Surrogate-model predictions

Task: estimate the surrogate r²SCAN+rVV10 result for Cu₃Au(111)/CuGaS₂(103) (remark: this method failed a lab check: work of separation).
Answer: work of separation 1.6 J/m²

Q: What does surrogate r²SCAN+rVV10 give for CaSO₄(001)/Li₂CeP₂(0001)?
A: The work of separation is 0.39 J/m².

Task: estimate the surrogate r²SCAN+rVV10 result for I4/mcm TiSb2(112) on R-3m PdCoO2(01-12).
Answer: work of separation 1.92 J/m²

Task: estimate the surrogate r²SCAN+rVV10 result for Ti₃Al(10-10)/cubic CuI(100) (remark: this method failed a lab check: work of separation).
Answer: work of separation 1.71 J/m²

Q: What does surrogate r²SCAN+rVV10 give for TaS₂(0001)/YbSi₂(10-11)?
A: The work of separation is 1.13 J/m².

Q: What does surrogate r²SCAN+rVV10 give for Ca₂Si(001)/La₂Pd₂O₅(111)?
A: The work of separation is 2.64 J/m².

Task: estimate the surrogate r²SCAN+rVV10 result for a Cd(0001) coating on LaAlO₃(10−14) (remark: this method failed a lab check: a work of adhesion's change between two substrates).
Answer: work of separation 0.6 J/m²

Task: estimate the surrogate r²SCAN+rVV10 result for Fm-3m Rh(100) on Pna21 ZnGeN2(010) (remark: this method failed a lab check: work of separation).
Answer: work of separation 3.08 J/m²